Machine-learning estimates (not first-principles results)

* monolayer SnSe2 on Ag(111): ML-r²SCAN+rVV10 with HSE06 band edges (remark: this method failed a lab check) electron Schottky barrier 0.00 eV
* body-centered cubic Ta, single selenium impurity atom: ML-r2SCAN meta-GGA enthalpy of dissolution of the solute from its elemental form 0.08 eV
* amorphous Al56La41Si3 oxide: ML-r²SCAN+rVV10 (remark: a learned potential made the glass) gravimetric density 4.65 g cm⁻³
* Zr2GaN(10-14) slab (P6_3/mmc, #194): ML-DFT-LDA WF 3.71 eV
* Sc8PdIn3 (P6_3mc, #186): ML-r2SCAN meta-GGA plasma frequency 0.99 eV
* Fe54CuGe17C2(01-11) slab (P-3m1, #164): ML-r2SCAN meta-GGA WF 4.27 eV
* amorphous La–Ta–O (22 at.% La, 12.9 at.% Ta and 65.2 at.% O): ML-r²SCAN+rVV10 (remark: a learned potential made the glass) Young's modulus E 85 GPa
* Ti4V8InGa3 (Cmcm): ML-r2SCAN meta-GGA electrical resistivity at 300 K 148 uOhm cm
* NiAl(110)/1L WSi2N4 contact: ML-r²SCAN+rVV10 Wad (unrelaxed) 0.34 J/m2
* amorphous Si57Al28Ta15 oxide: ML-r2SCAN meta-GGA (remark: a learned potential made the glass) energy of formation (E_form) -2.95 eV atom⁻¹
* GaAs1−xSbx (x = 0.625)/InP heterojunction, strained to GaSb (001): ML-HSE06 + SOC (remark: this method failed a lab check) conduction band offset (second layer relative to the first layer) -0.02 eV
* Sr0.5Ca0.5HfO3/KNbO3 on Sr0.5Pb0.5SnO3(001): an ML model of a dielectric-dependent hybrid + SOC (remark: this method failed a lab check) valence band offset (first layer relative to the second layer) -0.63 eV
* Ag(110)/Sr3SiO5(110) interface: ML-r²SCAN+rVV10 (remark: this method failed a lab check) work of interfacial separation 0.86 J/m2
* C18H15ISn (P-1, #2): ML-r²SCAN+rVV10 effective mass of a hole (m*h) 6.8 m_e
* LuCu2InTe4 (I-4, #82): ML-r2SCAN meta-GGA E_f -0.56 eV atom⁻¹
* La3In12Pd16Ru2 (Pc): ML-r2SCAN meta-GGA electrical resistivity at 300 K 46.4 uOhm cm